Estimates for ideal, clean interfaces

ML-r²SCAN+rVV10 predicts that AlN(11-20) (P6_3mc) on top of Ca3Ti2O7(110) (Cmc2_1) has a separation work of 2.16 J/m^2.
ML-r²SCAN+rVV10 gives Ni3Si(110) (Pm-3m) on top of Ti6O(0001) (P-31c) a separation work of 5.4 J/m^2.
ML-r²SCAN+rVV10 gives Nb3B2(100) (P4/mbm) on top of RuO2(110) (P4_2/mnm) a separation work of 4.9 J/m^2.
ML-r²SCAN+rVV10 gives LiCl(001) (rock salt structure) covered by RuAl(110) (remark: this method failed a lab check: a work of adhesion's change between two substrates) an ideal work of separation (W_sep) of 0.47 J/m^2.
ML-r²SCAN+rVV10 gives Lu(0001) (P6_3/mmc) on top of NiSb2(010) (Pnnm) a separation work of 2.76 J/m^2.
ML-r²SCAN+rVV10 predicts that P6/mmm YB2(10-11) on Fm-3m Au(110) has a separation work of 2.77 J/m^2.
ML-r²SCAN+rVV10 predicts that P4/nmm CuMnAs(100) on Pm-3m TbHg(110) has a separation work of 2.28 J/m^2.
ML-r²SCAN+rVV10 gives P63/mmc BaAgP(11-20) on Pnma GeSe(100) a separation work of 0.81 J/m^2.
ML-r²SCAN+rVV10 predicts that I4/mmm Pa(110) on P-421m BaSe3(100) (remark: this method failed a lab check: work of separation) has a separation work of 3.82 J/m^2.
ML-r²SCAN+rVV10 gives Co(10-11) (P6_3/mmc) on top of ZrRu(111) (Pm-3m) a separation work of 4 J/m^2.
ML-r²SCAN+rVV10 predicts that Pm-3n Nb3Sn(111) on Fm-3m Au(111) has a separation work of 3.24 J/m^2.
ML-r²SCAN+rVV10 gives Ta5Si3(211) (I4/mcm) on top of YOF(01-12) (R-3m) (remark: this method failed a lab check: work of separation) a separation work of 1.49 J/m^2.
ML-r²SCAN+rVV10 predicts that RuAl(110) (Pm-3m) on top of TaN(11-20) (P-62m) has a separation work of 3.29 J/m^2.
ML-r²SCAN+rVV10 predicts that R32 Ni3Se2(10-11) on Pm-3m SrTiO3(100) (remark: this method failed a lab check: work of separation) has a separation work of 0.8 J/m^2.
ML-r²SCAN+rVV10 predicts that ScGe(111) (Cmcm) on top of IrO2(110) (P4_2/mnm) has a separation work of 3.43 J/m^2.
ML-r²SCAN+rVV10 gives Cu2ZnSnS4(001) (I-4) on top of NaYS2(10-14) (R-3m) a separation work of 1 J/m^2.